# Machine-learning estimates for possibly hypothetical materials (not first-principles results)

tetragonal Cr2Ni3 (I4/mmm) / ML-DFT (r2SCAN) / interband ε2 (2 eV): 29.0